At the ML-DFT-r2SCAN level, amorphous SiO2/HfO2 with an oxide layer of 50% Ag and 50% Sr, at 10.9×10¹⁴ cations/cm² (remark: a learned potential made the glass; this method failed a lab check; the HfO2 is largely crystalline) shows a ΔVt of -1.169 V.

At the ML-DFT-r2SCAN level, amorphous SiO2/HfO2 with an oxide layer of 75% In and 25% Dy (remark: a learned potential made the glass; this method failed a lab check; the HfO2 is largely crystalline) shows a ΔVt of -0.197 V.

At the ML-DFT-r2SCAN level, (Zr,Ba)Ox-inserted amorphous SiO2/HfO2 (inserted cations: 75% Zr, 25% Ba) (remark: a learned potential made the glass; this method failed a lab check; the HfO2 is largely crystalline) shows a ΔVt of -0.530 V.

At the ML-DFT-r2SCAN level, amorphous SiO2/HfO2 with an oxide layer of 75% Ta and 25% V (remark: a learned potential made the glass; this method failed a lab check; the HfO2 is largely crystalline) shows a ΔVt of -0.285 V.